{"compound": "amorphous Sb32S44Nb24", "method": "ML-r²SCAN+rVV10", "remark": "a learned potential made the glass", "dens. [g cm⁻³]": 4.90}
{"compound": "amorphous Te0.52Mg0.48O1.52", "method": "ML-r²SCAN+rVV10", "remark": "a learned potential made the glass", "dens. [g cm⁻³]": 4.77}
{"compound": "amorphous Hf6Ta6Te88", "method": "ML-r²SCAN+rVV10", "remark": "a learned potential made the glass", "dens. [g cm⁻³]": 6.01}
{"compound": "amorphous Ge10Sb13Se77", "method": "ML-r²SCAN+rVV10", "remark": "a learned potential made the glass", "dens. [g cm⁻³]": 4.55}
{"compound": "amorphous Fe74P14Ta12", "method": "ML-r2SCAN", "remark": "a learned potential made the glass", "dens. [g cm⁻³]": 8.94}
{"compound": "amorphous Sn0.68Al0.2Si0.12O1.9", "method": "ML-r²SCAN+rVV10", "remark": "a learned potential made the glass", "dens. [g cm⁻³]": 5.57}
{"compound": "amorphous Mg0.74La0.26O1.13", "method": "ML-r²SCAN+rVV10", "remark": "a learned potential made the glass", "dens. [g cm⁻³]": 4.23}
{"compound": "amorphous Co45Fe30B25", "method": "ML-r2SCAN", "remark": "a learned potential made the glass", "dens. [g cm⁻³]": 7.83}